Machine-learning estimates, not calculations

tetragonal MoO<sub>2</sub>(001) on tetragonal Ba<sub>2</sub>PbO<sub>4</sub>(001) was studied in ML-estimated r2SCAN+rVV10 (remark: this method failed a lab check: work of separation), where its work of interfacial separation equals 1.43 J/m^2. Within ML-estimated r2SCAN+rVV10, the rhombohedral trifluoride-structured AlF<sub>3</sub>(11−20)–Ce(001) interface (remark: this method failed a lab check: a work of adhesion's change between two substrates) is found to have a work of separation (WoS) of 0.93 J/m^2. Within ML-estimated r2SCAN+rVV10, rhombohedral CuInO<sub>2</sub>(11-20) on tetragonal SrS<sub>2</sub>(112) is found to have a work of interfacial separation of 1.04 J/m^2. Within ML-estimated r2SCAN+rVV10, rhombohedral Sb(0001) on cubic YbHg(111) is found to have a work of interfacial separation of 1.29 J/m^2.